A fitted model's guesses for materials that may not exist:

| compound | space group | method | plasma frequency [eV] |
|---|---|---|---|
| CaLa2P2 | P4/mbm, tetragonal | ML-r2SCAN | 1.57 |
| AlCa3 | Cmcm, orthorhombic | ML-r2SCAN | 2.57 |
| TaZn3Sr2Ge4 | P-4m2, tetragonal | ML-r2SCAN | 4.15 |
| Au2CuLi6 | Pnnm, orthorhombic | ML-r2SCAN | 4.88 |
| Mg4Sr3 | Immm, orthorhombic | ML-r2SCAN | 3.84 |
| Ca2Pm4Al2Si4Ag | P31m, trigonal | ML-r2SCAN | 2.11 |
| PdMgFe2 | Cm, monoclinic | ML-r2SCAN+rVV10 | 5.42 |
| Gd3AlIr2 | R3m, rhombohedral | ML-r2SCAN | 2.54 |